Rough figures, taken from calculations and perturbed at random

Compound, Space group, System, Method, Remark, Result
HfZrO4, Pc, "1NN complex of a single Mg atom replacing Hf with substitutional La on the Hf site, an ordered alloy", approximate HSE06, the host may rearrange around La_Hf–Mg_Hf(+1), transition level above valence band (+1/0) 0.11 eV
4H-SiC, -, V_Si defect paired with the B_C substitutional defect at nearest-neighbour distance, approximate HSE06, B_C–v_Si(-1) can rearrange into a lower defect; B_C–v_Si(-2) can rearrange into a lower defect; B_C–v_Si can rearrange into a lower defect, -1/-2 thermodynamic level (from VBM) 2.07 eV
quartz (SiO2), P3221, C on O's site next to C on Si's site, approximate HSE06, C_O–C_Si(+4) may not be converged; the host may rearrange around C_O–C_Si(+4), "+4/+2 level, VBM-referenced -0.19 eV"
monoclinic HfO2, -, S in place of one O atom beside Mg substituting for Hf, approximate HSE06, Mg_Hf–S_O(+4) may not be converged, location of ε(+4/+2) above the valence band edge 1.48 eV
β-Si3N4, -, P_Si-Ti_Si complex, approximate HSE06, some electrons of P_Si–Ti_Si(-4) may be the host's own; P_Si–Ti_Si(-4) may not be converged; some electrons of P_Si–Ti_Si(-5) may be the host's own; P_Si–Ti_Si(-5) may not be converged, (-4/-5) level measured from the valence band maximum 5.98 eV
wurtzite AlN, -, nearest-neighbour configuration of substitutional Ti on the Al site and substitutional C on the N site, approximate HSE06, -, 0/-1 level relative to the VBM 4.48 eV
wurtzite GaN, -, nearest-neighbour pair of the Li interstitial and one As atom in place of a host N atom, approximate HSE06, -, thermodynamic charge transition level (+2/+1) from the valence band -0.04 eV
α-Al2O3, -, C on O's site next to Mg on Al's site, approximate HSE06, -, ε(+2/+1) referenced to the valence band edge 3.01 eV
Ge-I, -, complex of S on the Ge site and a vacancy on the Ge site, approximate HSE06, -, 0/-1 charge-state transition energy above the VBM 0.55 eV
anatase TiO2, -, N on O's site, approximate HSE06, the host may rearrange around N_O(+7); N_O(+7) may not be converged, +7/+5 level relative to the VBM 1.78 eV
diamond cubic Si, -, empty Si lattice site next to the Se_Si substitutional defect, approximate HSE06, at or just beyond a band edge in HSE06, ε(+2/+1) referenced to the valence band edge -0.05 eV
monoclinic ZrO2, -, "niobium atom occupying a zirconium site paired with an extra, interstitial oxygen atom", approximate HSE06, -, ε(-1/-2) above the valence band maximum 4.49 eV
bixbyite In2O3, -, N atom occupying an O site, approximate HSE06, -, energy of the 0/-1 transition above the valence band top 1.84 eV
β-Ga2O3, -, one C atom in place of a host O atom adjacent to Zn on the Ga sublattice, approximate HSE06, the host may rearrange around C_O–Zn_Ga(+5); C_O–Zn_Ga(+5) may not be converged, transition level above valence band (+5/+3) 1.64 eV
fluorite CaF2, -, vacancy left by a missing F atom paired with La substituting for Ca at nearest-neighbour distance, approximate HSE06, -, (+1/0) level measured from the valence band maximum 7.85 eV
zinc-blende CdTe, -, missing Te atom, approximate HSE06, -, ε(+2/0) referenced to the valence band edge 1.21 eV
bixbyite Y2O3, -, O vacancy paired with interstitial H, approximate HSE06, the atom fills the vacancy, thermodynamic charge transition level (+1/-1) from the valence band 4.75 eV
rutile SnO2, -, complex of gallium replacing a tin atom and a gallium atom occupying a tin site, approximate HSE06, -, 0/-1 ionization level above the VBM 0.48 eV
diamond, -, complex of the Ge_C substitutional defect and Al occupying one C site at nearest-neighbour separation, approximate HSE06, -, 0/-1 charge-state transition energy above the VBM 3.07 eV
rhombohedral LaAlO3, R-3c, vacancy left by a missing O atom immediately neighbouring a single Al vacancy, approximate HSE06, the host may rearrange around v_Al–v_O(+3); the host may rearrange around v_Al–v_O(+2), transition level above valence band (+3/+2) 0.57 eV
cubic BN, -, vacancy on the N sublattice paired with the B monovacancy at nearest-neighbour distance, approximate HSE06, -, transition level above valence band (0/-1) 2.17 eV
cubic Sc2O3, Ia-3, Al replacing a Sc atom, approximate HSE06, -, transition level for +1/0 relative to the VBM 0.17 eV
"hafnon, HfSiO4", -, N on O's site next to Ti on Hf's site, approximate HSE06, N_O–Ti_Hf(+4) may not be converged; the host may rearrange around N_O–Ti_Hf(+4), location of ε(+4/+3) above the valence band edge 0.81 eV
A-type La2O3, -, Zr_La substitutional defect immediately neighbouring the O monovacancy, approximate HSE06, -, thermodynamic +3/+2 level above the valence band 4.31 eV